# Values estimated by a neural network for known or invented materials

Crystal, Symmetry, Case, Functional, Remark, Result
monolayer MoSSe (S side down) on IrO2(110), -, -, ML-r²SCAN+rVV10, -, Wad (unrelaxed) 0.52 J m⁻²
TaO2 (100) (P4_2/mnm) on top of ZnCN2 (110) (I-42d), -, -, ML-r²SCAN+rVV10, this method failed a lab check, work of separation per unit area 0.91 J m⁻²
SrSiSb, "P6_3/mmc, No. 194", -, ML-r²SCAN, -, modulus of rigidity 14.1 GPa
V5FeRu2, "Cm, No. 8", -, ML-r²SCAN, -, modulus of rigidity 102 GPa
AlN (10-10) (P6_3mc) contacted by FePt (001) (P4/mmm), -, -, ML-r²SCAN+rVV10 with HSE06 band edges, this method failed a lab check, Ec − EF at the interface 2.92 eV
Nb4Mo7Pt6Mg20, "P3, No. 143", -, ML-r²SCAN, -, modulus of rigidity 47.9 GPa
ZrCo2Si2, "I4/mmm, No. 139", "paired Co-on-Si and Si-on-Co antisites, charge: 0", ML-r²SCAN, -, close anti-site pair energy 2.80 eV
amorphous SiO2–HfO2 dielectric stack whose samarium oxide interlayer contains 3.6×10¹⁴ cations per square centimetre, -, -, ML-r²SCAN, a learned potential made the glass; this method failed a lab check; the HfO2 is largely crystalline, threshold voltage shift -0.492 V
KFeSi4O10, "P2_12_12, No. 18", -, ML-r²SCAN, -, predicted VBM–CBM gap 2.70 eV
Pt4Zn4Ga3, Immm, -, ML-r²SCAN, -, bulk resistivity at room temperature 15.7 micro-ohm cm
ScCo5Ge7, "C2/m, No. 12", -, ML-r²SCAN, -, bulk elastic modulus 155 GPa
Ba3CaTi2O8, P-3m1, -, ML-r²SCAN+U, -, modulus of rigidity 38.0 GPa